bilayer SiTe by ML-r2SCAN+rVV10 (remark: this method failed a lab check) => separation energy per unit area 0.300 J/m^2
(110)-oriented S3 Se1 Si2 surface (space group No. 5) by ML-DFT-r2SCAN => γ_surf 0.52 J/m^2
Mn8Fe8CoRh (space group I4/mmm) by ML-DFT-r2SCAN => B0 134 GPa
C26H38N2 (space group No. 2) by ML-r2SCAN+rVV10 and HSE06 => ε_inf 2.68
F5 Ge1 Sc1 Te1 (space group No. 74) by ML-DFT-HSE06 => predicted bandgap 1.85 eV
Y2Mn2O5 (space group Cmcm) by ML-DFT-r2SCAN => ΔEf -2.94 eV atom⁻¹
β-Al1.5In0.25Ga0.25O3/β-AlIn0.5Ga0.5O3 on β-Al0.5In0.25Ga1.25O3(−201) by an ML model of a dielectric-dependent hybrid with spin–orbit coupling (remark: this method failed a lab check) => valence band lineup (β-Al1.5In0.25Ga0.25O3 measured from β-AlIn0.5Ga0.5O3) -0.41 eV
K3Sc3HfSe8 (space group R-3m) by ML-r2SCAN+rVV10 => hole effective mass mh* 0.56 m0
W2Co3Ru3 (space group P-6m2), (21-31) surface by ML-DFT-r2SCAN => WF 4.73 eV
CeRu3B2 (space group P6/mmm) by ML-DFT-r2SCAN => ΔEf -0.52 eV atom⁻¹
Cu2CdSnS4 (space group I-42m), (102) surface by ML-RPBE => RPBE-calculated oxygen adsorption energy ΔE_O* 1.99 eV
Al0.125Ga0.875As0.75Sb0.25/In0.375Al0.5Ga0.125As on InP(001) by ML-HSE06 with spin–orbit coupling (remark: this method failed a lab check) => valence band lineup (Al0.125Ga0.875As0.75Sb0.25 measured from In0.375Al0.5Ga0.125As) 0.49 eV